compound  method  remark  result
interface of InSb0.125As0.875 with AlAs, (001) orientation, at the in-plane lattice constant of AlP  ML-HSE06 + SOC  this method failed a lab check  E_c(AlAs) - E_c(InAs0.875Sb0.125) 0.59 eV
interface of In0.75Al0.125Ga0.125As with Ga0.25Al0.75Sb, (001) orientation, at the in-plane lattice constant of InAs  ML-HSE06 + SOC  this method failed a lab check  E_c(Al0.75Ga0.25Sb) - E_c(In0.75Al0.125Ga0.125As) 1.21 eV
interface of AlP with In0.1875Al0.1875Ga0.625P, (110) orientation, at the in-plane lattice constant of GaP  ML-HSE06 + SOC  this method failed a lab check  E_c(In0.1875Al0.1875Ga0.625P) - E_c(AlP) 0.34 eV
In0.4375Ga0.5625As/In0.375Ga0.625As on InP(001)  ML-HSE06 + SOC  this method failed a lab check  E_c(In0.375Ga0.625As) - E_c(In0.4375Ga0.5625As) 0.00 eV
interface of Ge0.78125Si0.21875 with Hg0.0625Zn0.9375S0.0625Se0.9375, (110) orientation, at the in-plane lattice constant of Ge  ML-HSE06 + SOC  this method failed a lab check  E_c(Hg0.0625Zn0.9375S0.0625Se0.9375) - E_c(Si0.21875Ge0.78125) -0.06 eV
interface of Ge0.90625Si0.09375 with Ge0.84375Si0.15625, (110) orientation, at the in-plane lattice constant of Si0.71875Ge0.28125  ML-HSE06 + SOC  this method failed a lab check  E_c(Si0.15625Ge0.84375) - E_c(Si0.09375Ge0.90625) -0.02 eV
interface of Sn0.0625Ge0.9375 with Ga0.75Al0.25Sb, (001) orientation, at the in-plane lattice constant of GaSb  ML-HSE06 + SOC  this method failed a lab check  E_c(Al0.25Ga0.75Sb) - E_c(Ge0.9375Sn0.0625) 1.01 eV
interface of In0.6875Ga0.3125As0.625Sb0.375 with Al0.5625In0.4375Sb, (001) orientation, at the in-plane lattice constant of InAs0.75Sb0.25  ML-HSE06 + SOC  this method failed a lab check  E_c(In0.4375Al0.5625Sb) - E_c(In0.6875Ga0.3125As0.625Sb0.375) 1.21 eV
interface of CdSe with MgTe0.0625Se0.9375, (110) orientation, at the in-plane lattice constant of InP  ML-HSE06 + SOC  this method failed a lab check  E_c(MgSe0.9375Te0.0625) - E_c(CdSe) 1.23 eV
interface of In0.0625Ga0.9375As0.8125Sb0.1875 with Al0.75In0.25As, (001) orientation, at the in-plane lattice constant of InAs  ML-HSE06 + SOC  this method failed a lab check  E_c(In0.25Al0.75As) - E_c(In0.0625Ga0.9375As0.8125Sb0.1875) 0.70 eV
interface of Ga0.6875In0.3125As with Mg0.3125Cd0.6875S, (001) orientation, at the in-plane lattice constant of InP  ML-HSE06 + SOC  this method failed a lab check  E_c(Cd0.6875Mg0.3125S) - E_c(In0.3125Ga0.6875As) 0.34 eV
In0.625Ga0.375As/In0.25Al0.375Ga0.375As on In0.75Al0.25As(001)  ML-HSE06 + SOC  this method failed a lab check  E_c(In0.25Al0.375Ga0.375As) - E_c(In0.625Ga0.375As) 0.50 eV
interface of Al0.4375In0.5625As with GaP0.5625As0.4375, (110) orientation, at the in-plane lattice constant of InAs  ML-HSE06 + SOC  this method failed a lab check  E_c(GaAs0.4375P0.5625) - E_c(In0.5625Al0.4375As) -0.24 eV
interface of InAs with Al0.625In0.375As, (001) orientation, at the in-plane lattice constant of InP  ML-HSE06 + SOC  this method failed a lab check  E_c(In0.375Al0.625As) - E_c(InAs) 0.87 eV
interface of Al0.5In0.5As with In0.9375Ga0.0625As0.3125P0.6875, (001) orientation, at the in-plane lattice constant of AlAs0.375Sb0.625  ML-HSE06 + SOC  this method failed a lab check  E_c(In0.9375Ga0.0625As0.3125P0.6875) - E_c(In0.5Al0.5As) -0.34 eV
interface of Ga0.5625In0.4375Sb with Al0.125In0.875Sb, (110) orientation, at the in-plane lattice constant of Zn0.0625Cd0.9375Te  ML-HSE06 + SOC  this method failed a lab check  E_c(In0.875Al0.125Sb) - E_c(In0.4375Ga0.5625Sb) 0.29 eV
interface of GaSb with Zn0.3125Mg0.6875Se0.3125Te0.6875, (001) orientation, at the in-plane lattice constant of Si0.75Ge0.25  ML-HSE06 + SOC  this method failed a lab check  E_c(Zn0.3125Mg0.6875Se0.3125Te0.6875) - E_c(GaSb) 0.04 eV
interface of Ge with GaSb0.125As0.875, (110) orientation, at the in-plane lattice constant of In0.9625Ga0.0375P  ML-HSE06 + SOC  this method failed a lab check  E_c(GaAs0.875Sb0.125) - E_c(Ge) 0.09 eV
interface of In0.625Al0.0625Ga0.3125P with Al0.875In0.125As, (001) orientation, at the in-plane lattice constant of GaAs  ML-HSE06 + SOC  this method failed a lab check  E_c(In0.125Al0.875As) - E_c(In0.625Al0.0625Ga0.3125P) 0.09 eV
interface of Zn0.5625Cd0.4375S0.75Te0.25 with AlP0.125As0.875, (001) orientation, at the in-plane lattice constant of GaAs  ML-HSE06 + SOC  this method failed a lab check  E_c(AlAs0.875P0.125) - E_c(Zn0.5625Cd0.4375S0.75Te0.25) 0.42 eV
interface of In0.8125Al0.1875As0.875Sb0.125 with In0.5625Al0.4375As0.1875Sb0.8125, (001) orientation, at the in-plane lattice constant of GaSb  ML-HSE06 + SOC  this method failed a lab check  E_c(In0.5625Al0.4375As0.1875Sb0.8125) - E_c(In0.8125Al0.1875As0.875Sb0.125) 0.82 eV
interface of InAs with Al0.9375In0.0625Sb, (001) orientation, at the in-plane lattice constant of InP  ML-HSE06 + SOC  this method failed a lab check  E_c(In0.0625Al0.9375Sb) - E_c(InAs) 1.04 eV
interface of In0.6875Ga0.3125As0.3125P0.6875 with CdSe0.5S0.5, (110) orientation, at the in-plane lattice constant of InP  ML-HSE06 + SOC  this method failed a lab check  E_c(CdS0.5Se0.5) - E_c(In0.6875Ga0.3125As0.3125P0.6875) -0.12 eV
interface of Ga0.1875In0.8125As with Mg0.125Cd0.875S, (001) orientation, at the in-plane lattice constant of InP0.75Sb0.25  ML-HSE06 + SOC  this method failed a lab check  E_c(Cd0.875Mg0.125S) - E_c(In0.8125Ga0.1875As) 0.46 eV